Properties predicted by machine learning for known or invented materials (not simulated directly).

Compound	Functional	Remark	Result
Si₂₃.₁Y₁₁.₆Sc₂.₆O₅₃.₃N₉.₄ glass	ML-r2SCAN meta-GGA	a learned potential made the glass	predicted Eg including tail states 3.83 eV
amorphous Te71Ge16Si13	ML-r2SCAN+D3	a learned potential made the glass	predicted band gap Eg excluding band-tail states 1.03 eV
amorphous As91Mg9 oxynitride with 20% N	ML-r2SCAN meta-GGA	a learned potential made the glass	predicted Eg including tail states 2.61 eV
amorphous Se49Te26Ge14Ga11	ML-HSE06 hybrid DFT	a learned potential made the glass	predicted band gap Eg excluding band-tail states 1.75 eV
amorphous S56Se25Sb15As4	ML-r2SCAN+D3	a learned potential made the glass	predicted band gap Eg excluding band-tail states 1.47 eV
amorphous SiO2-La2O3-SrO (molar ratio 73.2:9.3:17.5)	ML-HSE06 hybrid DFT	a learned potential made the glass	predicted Eg including tail states 5.66 eV
amorphous SiO2-La2O3-Al2O3 (molar ratio 70.1:16.2:13.6)	ML-r2SCAN meta-GGA	a learned potential made the glass	predicted Eg including tail states 4.43 eV
amorphous Ta2O5-SiO2-TiO2 (molar ratio 44.9:43.5:11.6)	ML-HSE06 hybrid DFT	a learned potential made the glass	predicted Eg including tail states 4.71 eV
amorphous Si0.56Ta0.31Mg0.13O1.08N0.63	ML-r2SCAN meta-GGA	a learned potential made the glass	predicted Eg including tail states 2.53 eV
amorphous As89Ti6Ta5 oxynitride with 6% N	ML-r2SCAN meta-GGA	a learned potential made the glass	predicted Eg including tail states 2.83 eV
amorphous As45Sb16Se24Te15	ML-HSE06 hybrid DFT	a learned potential made the glass	predicted band gap Eg excluding band-tail states 1.60 eV
amorphous Si0.79Y0.17Sc0.04O1.47N0.28	ML-r2SCAN meta-GGA	a learned potential made the glass	predicted Eg including tail states 3.80 eV
amorphous As24Si12Se41Te23	ML-HSE06 hybrid DFT	a learned potential made the glass	predicted band gap Eg excluding band-tail states 1.99 eV
amorphous S42Ge40Ga18	ML-HSE06 hybrid DFT	a learned potential made the glass	predicted band gap Eg excluding band-tail states 1.93 eV
amorphous Ge34As22Se30Te14	ML-HSE06 hybrid DFT	a learned potential made the glass	predicted band gap Eg excluding band-tail states 1.61 eV
amorphous SiO2-Y2O3-La2O3-Al2O3 (molar ratio 72.6:17.8:5.1:4.5)	ML-r2SCAN meta-GGA	a learned potential made the glass	predicted Eg including tail states 4.60 eV